# Output of a DFT surrogate for materials that may not exist (not first-principles results)

With ML-r2SCAN meta-GGA, we obtain for a-FeCoZrGa (atomic ratio Fe:Co:Zr:Ga = 61:23:12:4) (remark: a learned potential made the glass) a ⟨CN⟩ of 12.6.